Every entry in this file is a machine-learned estimate of what the listed functional would return, not a calculated or measured result. Some random noise has been added.

As for an extra W atom between lattice sites bound to a vacancy with two Sb on neighbouring lattice sites in diamond-cubic Ge (Fd-3m) (remark: all defects neutral), the incremental interstitial binding energy with ML-HSE06 comes out at 2.2 eV.
Within the ML-HSE06 approximation, the binding energy of the complex for neutral pair from neutral constituents (energy released on pairing) for the Pt_{i}–Nb_{Ge} center in zinc-blende Si0.5Ge0.5 (ordered mixed crystal) takes the value about 2.95 eV.
The ML-HSE06 data give the incremental interstitial binding energy for a vacancy decorated with three Al on adjacent substitutional sites in silicon-I after capturing an interstitial Ti atom (remark: all defects neutral) as 2.2 eV.
Applied to the Au(Si)–Pt(i) pair in zinc-blende Si0.5Ge0.5 (F-43m, ordered alloy structure), ML-HSE06 gives the binding energy Eb (neutral defects, > 0 is attractive) as 1.11 eV.
ML-HSE06 stepwise interstitial binding energy for one Mo atom in an interstitial position added to the Te3V cluster in α-Ge (remark: all defects neutral): 1.3 eV.
Using ML-HSE06, we find that the binding energy (positive if they attract) (between neutral defects) for the Pt-Ti pair (Pt_{Si}–Tiᵢ) in Si (silicon) is 1.8 eV.
Our ML-HSE06 estimate of the interstitial-to-cluster binding energy for silicon (Si) containing one H atom in an interstitial position attached to the Se4V cluster (remark: all defects neutral) is 1.2 eV.
For Pt on Ge's site next to interstitial Nb in diamond-cubic Ge (Fd-3m), the pairing energy (neutral pair from neutral constituents, energy cost of separating the pair) at the ML-HSE06 level of theory is about 1.64 eV.
We report the ML-HSE06 binding energy of the complex (neutral pair from neutral constituents, isolated defects minus complex) for the (P_{Si} + Y_{Si}) complex in Si-I as 2.1 eV.
